Pd3ZnSi2 (R32)
functional: ML-r²SCAN
bulk modulus: 159 GPa

monoclinic CaSiAs2S6 (C2), (011) surface
functional: ML-r²SCAN
ionization potential: 6.05 eV

monoclinic Mn2LiRbCsF9 (P2)
functional: ML-r2SCAN+U
electron band mass: 11.5 m_e

rhombohedral ScCo3Te3 (R-3)
functional: ML-r²SCAN
remark: without LO-TO splitting
highest Γ-point phonon frequency: 246 cm⁻¹

hexagonal WAgNaSe4 (P6_3mc)
functional: ML-HSE
electronic dielectric constant: 5.35

monoclinic NaGeTaO5 (P2_1/c)
functional: ML-r²SCAN
electron band mass: 0.93 m_e

C3N4 (P63/m), (10-11) surface
functional: ML-r²SCAN
ionization potential: 6.92 eV

junction between β-In0.25Lu1.75O3 and β-Ga2O3, coherently strained to (001)-oriented β-AlGaO3
functional: an ML model of a dielectric-dependent hybrid + SOC
remark: this method failed a lab check
conduction-band offset (β-Ga2O3 minus β-In0.25Lu1.75O3): -1.18 eV

monoclinic AuCsCl4 (P2_1/c)
functional: ML-HSE
electronic dielectric constant: 3.16

tetragonal U2K3O7 (I4/mmm), (001) surface
functional: ML-RPBE
H adsorption energy (RPBE): -0.01 eV

tetragonal NiFe5B2 (I4/mcm), (110) surface
functional: ML-r²SCAN
surface energy: 2.65 J/m²

tetragonal Be3OsLa (I4mm), (100) surface
functional: ML-r²SCAN
work function Φ: 3.52 eV

orthorhombic SrB4O7 (Cmcm)
functional: ML-r2SCAN+U, with HSE06's ε∞
ε_s: 8.6

tetragonal Ga2CuCr (P4/mmm)
functional: ML-r²SCAN
predicted E_g: 0.00 eV

junction between β-AlGaO3 and β-In0.25Ga1.75O3, coherently strained to (−201)-oriented β-Al0.25Ga1.75O3
functional: an ML model of a dielectric-dependent hybrid + SOC
remark: this method failed a lab check
valence-band offset (β-AlGaO3 minus β-In0.25Ga1.75O3): -0.33 eV

monoclinic GaZn11La (C2/m), Zn/Ga site exchange, charge: 0
functional: ML-r²SCAN
antisite pair formation energy (nearby sites): -0.01 eV

ScPt3(111) on top of CaHBr(001)
functional: ML-r2SCAN+rVV10
remark: this method failed a lab check
work of separation: 0.49 J/m²

non-crystalline indium-germanium-silicon-tellurium (9 at.% In, 33 at.% Ge, 30 at.% Si and 28 at.% Te)
functional: ML-r2SCAN+rVV10
remark: a learned potential made the glass
density: 4.87 g/cm3

monoclinic Cs4Te3SeS2 (Pm), antisite selenium on the tellurium sublattice
functional: an ML model of the study of a defect (r2SCAN, against HSE06's band edges)
remark: further charges may be stable
defect formation energy E_f (E_F at midgap, most favorable chemical potentials): -0.08 eV

tetragonal PuCa2NaF8 (I4/mmm)
functional: ML-r2SCAN+U and HSE06
ε_s: 8.3

Nd3NiAlS7 (P63)
functional: ML-r2SCAN and HSE06
electronic dielectric constant: 6.20

triclinic CaCu6Si6Sb2PdO21 (P-1)
functional: ML-r2SCAN+U
shear modulus G: 31.3 GPa

trigonal Cr3CsO8 (P-3), neutral oxygen vacancy, O-rich limit
functional: ML-r2SCAN+U
E_f: 2.62 eV

orthorhombic Pt6Pd29FeMg3 (Cmm2), (130) surface
functional: an ML model of the study of adsorption in HSE06 (starting from r2SCAN's structures)
E_ads of OH (HSE06): 0.01 eV